Task: estimate the ML model of a dielectric-dependent hybrid with spin–orbit coupling result for the interface of BaGe₀.₂₅Ti₀.₇₅O₃ with BiGaO₃, coherently strained to (001)-oriented SrTiO₃ (remark: this method failed a lab check).
Answer: valence band offset (BaTi₀.₇₅Ge₀.₂₅O₃ relative to BiGaO₃) -0.85 eV

Task: estimate the ML model of a dielectric-dependent hybrid with spin–orbit coupling result for the interface of β-Ga₁.₂₅Al₀.₇₅O₃ with β-Al₁.₅In₀.₂₅Ga₀.₂₅O₃, coherently strained to (2̄01)-oriented β-Al₀.₅Ga₁.₅O₃ (remark: this method failed a lab check).
Answer: valence band offset (β-Al₀.₇₅Ga₁.₂₅O₃ relative to β-Al₁.₅In₀.₂₅Ga₀.₂₅O₃) 0.03 eV

Task: estimate the ML model of a dielectric-dependent hybrid with spin–orbit coupling result for the interface of SrTi₀.₅Hf₀.₅O₃ with Ca₀.₅Sr₀.₅HfO₃, coherently strained to (001)-oriented PbHf₀.₂₅Sn₀.₇₅O₃ (remark: this method failed a lab check).
Answer: valence band offset (SrHf₀.₅Ti₀.₅O₃ relative to Sr₀.₅Ca₀.₅HfO₃) 0.39 eV

Q: What does an ML model of a dielectric-dependent hybrid with spin–orbit coupling give for the interface of β-Ga₀.₅Al₁.₅O₃ with β-Ga₂O₃, coherently strained to (2̄01)-oriented β-Ga₂O₃ (remark: this method failed a lab check)?
A: The valence band offset (β-Al₁.₅Ga₀.₅O₃ relative to β-Ga₂O₃) is -0.35 eV.

Q: What does an ML model of a dielectric-dependent hybrid with spin–orbit coupling give for the interface of potassium niobate with silver tantalate, coherently strained to (001)-oriented Ba₀.₅Pb₀.₅SnO₃ (remark: this method failed a lab check)?
A: The valence band offset (KNbO₃ relative to AgTaO₃) is -0.19 eV.

Task: estimate the ML model of a dielectric-dependent hybrid with spin–orbit coupling result for the interface of lead titanate with SrTi₀.₅Sn₀.₅O₃, coherently strained to (001)-oriented SrTiO₃ (remark: this method failed a lab check).
Answer: valence band offset (PbTiO₃ relative to SrSn₀.₅Ti₀.₅O₃) 1.56 eV

Q: What does an ML model of a dielectric-dependent hybrid with spin–orbit coupling give for β-In0.25Ga1.75O3/β-Al1.25Ga0.75O3 on β-AlIn0.25Ga0.75O3(001) (remark: this method failed a lab check)?
A: The valence band offset (β-In₀.₂₅Ga₁.₇₅O₃ relative to β-Al₁.₂₅Ga₀.₇₅O₃) is 0.22 eV.

Task: estimate the ML model of a dielectric-dependent hybrid with spin–orbit coupling result for the interface of β-Ga₂O₃ with β-AlGa₀.₇₅In₀.₂₅O₃, coherently strained to (010)-oriented β-Al₀.₅Ga₁.₅O₃ (remark: this method failed a lab check).
Answer: valence band offset (β-Ga₂O₃ relative to β-AlIn₀.₂₅Ga₀.₇₅O₃) 0.06 eV

Q: What does an ML model of a dielectric-dependent hybrid with spin–orbit coupling give for K0.5Ag0.5TaO3/PbHf0.25Ti0.75O3 on SrZrO3(001) (remark: this method failed a lab check)?
A: The valence band offset (K₀.₅Ag₀.₅TaO₃ relative to PbHf₀.₂₅Ti₀.₇₅O₃) is -0.62 eV.

Task: estimate the ML model of a dielectric-dependent hybrid with spin–orbit coupling result for the interface of Y₀.₅La₀.₅ScO₃ with LaSc₀.₇₅Al₀.₂₅O₃, coherently strained to (001)-oriented LSAT (remark: this method failed a lab check).
Answer: valence band offset (La₀.₅Y₀.₅ScO₃ relative to LaAl₀.₂₅Sc₀.₇₅O₃) -0.02 eV

Q: What does an ML model of a dielectric-dependent hybrid with spin–orbit coupling give for the interface of β-Al₁.₂₅In₀.₅Ga₀.₂₅O₃ with β-In₀.₅Al₀.₅GaO₃, coherently strained to (010)-oriented β-Al₀.₂₅Ga₁.₇₅O₃ (remark: this method failed a lab check)?
A: The valence band offset (β-Al₁.₂₅In₀.₅Ga₀.₂₅O₃ relative to β-Al₀.₅In₀.₅GaO₃) is -0.35 eV.

Task: estimate the ML model of a dielectric-dependent hybrid with spin–orbit coupling result for the interface of β-Al₁.₂₅In₀.₅Ga₀.₂₅O₃ with β-Al₀.₂₅In₀.₂₅Ga₁.₅O₃, coherently strained to (2̄01)-oriented β-Ga₂O₃ (remark: this method failed a lab check).
Answer: valence band offset (β-Al₁.₂₅In₀.₅Ga₀.₂₅O₃ relative to β-Al₀.₂₅In₀.₂₅Ga₁.₅O₃) -0.03 eV